Surrogate-model predictions for possibly hypothetical materials.

[ML-r²SCAN+rVV10] Sn(100) on Sr-ended SrHfO3(101) (orthorhombic perovskite structure) (remark: this method failed a lab check): work of separation = 0.7 J/m²
[ML-r²SCAN] cubic YFe₂ [No. 227]: plasma frequency = 3.4 eV